ML-r²SCAN and HSE06 gives MnTh2S5 [C2/c] an electronic dielectric constant of 7.20.
ML-DFT (r2SCAN) gives HeLu₂Hf₂O₇ [P-1] an electronic dielectric constant of 4.07.